Rough figures, taken from calculations and perturbed at random

According to approximate DFT-HSE06, C on Ga's site next to Fe on Ga's site in wurtzite GaN (space group P63mc) has a binding energy for C_Ga[+1] + Fe_Ga[0] ⇌ (C_Ga–Fe_Ga)[+1] (positive means attraction) of 0.05 eV.
According to approximate DFT-HSE06, the Hf–La complex (HfAl–LaAl) in α-Al₂O₃ (space group R3̄c) (remark: Hf_Al–La_Al(+3) may not be converged) has an ε(+3/+2) − E_v of -0.22 eV.
According to approximate DFT-HSE06, Ru migration by the interstitial mechanism in SnO2 (space group P42/mnm) (rutile, charge +2) (remark: At the highest saddle the closed shell isn't the lowest electronic state; If the spin changes on the way, to 2 unpaired electrons, the barrier in r2SCAN could be as low as 1.88 eV) has a three-dimensional migration energy of 2.61 eV.
At the approximate DFT-HSE06 level, the S–vacancy complex (SP–VP) in GaP (remark: S_P–v_P can rearrange into a lower defect; v_P can rearrange into a lower defect) shows a binding energy for S_P[+1] + V_P[+1] ⇌ (S_P–V_P)[+2] (positive means attraction) of -0.15 eV.
According to approximate DFT-HSE06, Ga on Si's site next to Mg on Si's site in 4H-SiC (space group P63mc) has an ε(-2/-3) − E_v of 2 eV.
At the approximate DFT-r2SCAN level, Ti-vacancy-assisted migration of Ti-site Re in TiC (space group Fm3̄m) (rock-salt) (remark: The search reached its limit of time before it had tried every likely hop, so a lower path is likelier than usual; The C atoms round a vacancy of Ti can bond to each other in many ways, of which a search meets only some) shows a three-dimensional migration energy of 4.66 eV.
According to approximate DFT-r2SCAN, Au hopping between interstitial positions in GeO₂ (space group P4₂/mnm) (rutile, 3+ charge state) has a migration barrier E_m in the [0 0 1] direction of 0.97 eV.
According to approximate DFT-HSE06, the Te–O complex (Te_Si–Oᵢ) in Si has an ε(+2/+1) − E_v of 0.68 eV.
According to approximate DFT-r2SCAN, Br hopping between interstitial positions in Cu₂O (space group Pn3̄m) (cuprite, 1+ charge state) (remark: The lowest form's or the saddle's largest moves, in the smaller cell and then in HSE06, add up to over 0.8 Å, so HSE06's value is less sure; At the lowest form the closed shell isn't the lowest electronic state; In r2SCAN, at the lowest form, the triplet lies only +0.01 eV from the closed shell before it relaxes, and no path was calculated in it) has a three-dimensional migration energy of 0.18 eV.
At the approximate DFT-r2SCAN level, H migration by the interstitial mechanism in HfZrO4 (space group Pc) (ordered ferroelectric, charge -1) shows a migration barrier E_m in the [0 0 1] direction of 0.72 eV.
According to approximate DFT-HSE06, the Si–Si complex (SiHf–SiHf) in ferroelectric orthorhombic HfO₂ (remark: the host may rearrange around Si_Hf–Si_Hf(+2)) has a binding energy for Si_Hf[+1] + Si_Hf[+1] ⇌ (Si_Hf–Si_Hf)[+2] (positive means attraction) of 0.46 eV.
According to approximate DFT-HSE06, Mg on In's site next to a vacancy of O in bixbyite In2O3 (space group Ia-3) has a binding energy for Mg_In[0] + V_O[+2] ⇌ (Mg_In–V_O)[+2] (positive means attraction) of 0.42 eV.
At the approximate DFT-HSE06 level, Sn hopping between interstitial positions in SiGe (space group F4̄3m) (ordered zinc-blende, 2+ charge state) (remark: In r2SCAN, at the highest saddle, a mostly empty level lies below the host's valence edge, so the defect may not quite hold this charge there; At the highest saddle the closed shell isn't the lowest electronic state) shows a three-dimensional migration energy of 1.47 eV.
According to approximate DFT-HSE06, the C–Si complex (CO–SiGa) in beta-Ga₂O₃ (space group C2/m) has a binding energy for Fermi energy at the conduction band edge (positive means attraction) of 1.05 eV.
According to approximate DFT-HSE06, the Mg–N complex (MgZr–NO) in m-ZrO₂ (remark: Mg_Zr–N_O(+5) has rearranged away from the named sites; Mg_Zr–N_O(+5) may not be converged) has an ε(+5/+3) − E_v of 1.15 eV.
At the approximate DFT-r2SCAN level, B hopping between interstitial positions in AlN (3+ charge state) shows a barrier to migration along the (0 0 1) plane of 0.88 eV.
According to approximate DFT-HSE06, the vacancy–H complex (V_Si–Hᵢ) in sinoite (Si₂N₂O) (remark: the host may rearrange around v_Si–H_i(-1); the host may rearrange around v_Si(-2); v_Si can rearrange into a lower defect) has a binding energy for V_Si[-2] + Hᵢ[+1] ⇌ (V_Si–Hᵢ)[-1] (positive means attraction) of 3.32 eV.
According to approximate DFT-HSE06, In hopping between interstitial positions in CdTe (3+ charge state) (remark: In r2SCAN a form with the displaced host atom further from the guest, or the host further rearranged, lies up to 0.6 eV below the lowest compact form) has a three-dimensional migration energy of 1.09 eV.
According to approximate DFT-HSE06, Cl hopping between interstitial positions in Ge (1+ charge state) has a three-dimensional migration energy of 1.8 eV.
According to approximate DFT-HSE06, interstitial H next to interstitial O in α-quartz SiO2 (space group P3221) (remark: H_i–O_i(-3) may not be converged; at or just beyond a band edge in HSE06) has an ε(-1/-3) − E_v of 8.1 eV.
At the approximate DFT-HSE06 level, the Hf–vacancy complex (HfIn–VGa) in ZnGaInO₄ (space group P2/m) (an ordered alloy) (remark: Hf_In–v_Ga(+3) can rearrange into a lower defect; the host may rearrange around Hf_In–v_Ga(+3); Hf_In–v_Ga(+2) can rearrange into a lower defect; the host may rearrange around Hf_In–v_Ga(+2); Hf_In–v_Ga can rearrange into a lower defect) shows an ε(+3/+2) − E_v of 0.54 eV.
According to approximate DFT-HSE06, the F–Sr complex (FO–SrLa) in hexagonal La₂O₃ (space group P3̄m1) has an ε(+1/0) − E_v of 0.83 eV.
According to approximate DFT-r2SCAN, Ni migration by the vacancy mechanism in Rh (space group Fm-3m) (fcc, on Rh's site, paired with a vacancy of Rh) has a three-dimensional migration energy of 2.08 eV.
According to approximate DFT-HSE06, the N–Ti complex (NS–TiMo) in molybdenite (MoS₂) (space group P6₃/mmc) has a binding energy for N_S[0] + Ti_Mo[-1] ⇌ (N_S–Ti_Mo)[-1] (positive means attraction) of 0.05 eV.
At the approximate DFT-r2SCAN level, Ga migration by the interstitial mechanism in ZnSe (space group F-43m) (zinc-blende, charge +1) shows a three-dimensional migration energy of 0.39 eV.
At the approximate DFT-HSE06 level, the Be–vacancy complex (BeB–VB) in hexagonal BN (remark: Be_B–v_B can rearrange into a lower defect; v_B can rearrange into a lower defect) shows a binding energy for Be_B[-1] + V_B[-1] ⇌ (Be_B–V_B)[-2] (positive means attraction) of -0.43 eV.
At the approximate DFT-HSE06 level, the F–F complex (Fᵢ–Fᵢ) in CaF₂ (space group Fm3̄m) shows a binding energy for neutral pair from neutral constituents (positive means attraction) of 0.38 eV.
At the approximate DFT-r2SCAN level, P hopping between interstitial positions in Y₂O₃ (space group Ia3̄) (bixbyite, 5+ charge state) (remark: r2SCAN's barrier changed by -0.50 eV from the smaller supercell to the larger, so it may not be converged in the cell's size) shows a three-dimensional migration energy of 2.46 eV.
At the approximate DFT-HSE06 level, the Ag–vacancy complex (AgZn–VZn) in ZnO shows a binding energy for Ag_Zn[0] + V_Zn[+1] ⇌ (Ag_Zn–V_Zn)[+1] (positive means attraction) of 0.37 eV.
According to approximate DFT-HSE06, the O–Sn complex (OC–SnC) in cubic diamond (C) has a binding energy for O_C[0] + Sn_C[0] ⇌ (O_C–Sn_C)[0] (positive means attraction) of 3.26 eV.